Estimates, from a fitted model

Columns: ML-estimated work function [electron volts]; ML-estimated thermal conductivity κ [W/mK]
GeH6CBr3N: 4.78 0.96
Fe2Rb3As3: 2.34 2.29
La0.7Sr0.3Ni1.712As2: 3.73 10.8
CaSb2Co2: 4.38 14.7
Te0.8S0.2: 4.98 1.28
Ba3Se4: 3.62 0.81
As0.96Ge0.04: 4.94 2.82
CsZr2NaF11: 4.96 1.18
Ce2Rh: 2.49 3.74
Ca0.85Ba0.15RuO3: 4.47 2.93
LiCu2Sb0.04Ga0.96S4: 5.67 3.52
MnSr: 2.57 3.57
VMn2RbO6: 4.39 1.89
La0.9Sr0.1B6: 2.64 80
Ce2GeTe4: 4.18 0.75
Fe0.92O0.08: 4.30 23.7
Ca1.61Mn5Ge1.39: 3.47 3.12
CH6NSn0.96Zr0.04Cl3: 4.84 0.96
CeP0.62N5.58: 4.20 3.93
Ga4Er: 4.02 20.7
La0.7Ca0.3B6: 2.63 53
BiCuAs2O6: 5.63 1.90
K2SF6: 5.22 1.08
MgGdCe2LiGe3: 3.11 1.65
TbHg2: 4.07 18.5
Tl3Se2: 4.46 0.57